Machine-learning estimates for real and hypothetical materials

When amorphous Hf<sub>0.67</sub>Si<sub>0.33</sub>O<sub>0.858</sub>N<sub>0.761</sub> is calculated with ML-r2SCAN+rVV10 (remark: a learned potential made the glass), the mass density ρ<sub>m</sub> is 7.85 g/cc.
When amorphous 75.4SnO<sub>2</sub>–15.3ZnO–5.5Ga<sub>2</sub>O<sub>3</sub>–3.8P<sub>2</sub>O<sub>5</sub> (mol%) is calculated with ML-r2SCAN+rVV10 (remark: a learned potential made the glass), the mass density ρ<sub>m</sub> is 6.07 g/cc.
When amorphous 77BaO–23SiO<sub>2</sub> (mol%) is calculated with ML-r2SCAN+rVV10 (remark: a learned potential made the glass), the mass density ρ<sub>m</sub> is 5.13 g/cc.
When amorphous As29Ge22Ga11Se38 is calculated with ML-r2SCAN+rVV10 (remark: a learned potential made the glass), the mass density ρ<sub>m</sub> is 4.76 g/cc.
When amorphous 40.8Nb<sub>2</sub>O<sub>5</sub>–59.2SrO (mol%) is calculated with ML-r2SCAN+rVV10 (remark: a learned potential made the glass), the mass density ρ<sub>m</sub> is 4.56 g/cc.
When amorphous 63.9B<sub>2</sub>O<sub>3</sub>–36.1HfO<sub>2</sub> (mol%) is calculated with ML-r2SCAN+rVV10 (remark: a learned potential made the glass), the mass density ρ<sub>m</sub> is 3.79 g/cc.
When amorphous Al65Mo13Ge12Ta10 oxide is calculated with ML-r2SCAN+rVV10 (remark: a learned potential made the glass), the mass density ρ<sub>m</sub> is 4.43 g/cc.
We ran ML-r2SCAN+rVV10 on amorphous Te41Hf30Zr29 oxide (remark: a learned potential made the glass) and found that its mass density ρ<sub>m</sub> is 6.35 g/cc.
When amorphous Fe<sub>27</sub>Co<sub>13</sub>B<sub>28</sub>Zr<sub>32</sub> is calculated with ML-r2SCAN (remark: a learned potential made the glass), the mass density ρ<sub>m</sub> is 6.87 g/cc.
We ran ML-r2SCAN+rVV10 on amorphous Sb<sub>17</sub>Ge<sub>7</sub>Se<sub>76</sub> (remark: a learned potential made the glass) and found that its mass density ρ<sub>m</sub> is 4.68 g/cc.
We ran ML-r2SCAN+rVV10 on amorphous Si38W25Te22Zn15 oxide (remark: a learned potential made the glass) and found that its mass density ρ<sub>m</sub> is 4.48 g/cc.
We ran ML-r2SCAN+rVV10 on amorphous P47Hf34Ta19 oxide (remark: a learned potential made the glass) and found that its mass density ρ<sub>m</sub> is 5.31 g/cc.